Surrogate-model predictions

When C on B's site next to Zr on B's site in h-BN [P63/mmc] is calculated with surrogate HSE06 (remark: shallow levels aren't counted), the transition level above valence band (+2/+1) is 2.41 eV.

When the N(i)–Be(Si) complex in 4H-silicon carbide is calculated with surrogate HSE06 (remark: shallow levels aren't counted), the transition level above valence band (+2/+1) is 0.13 eV.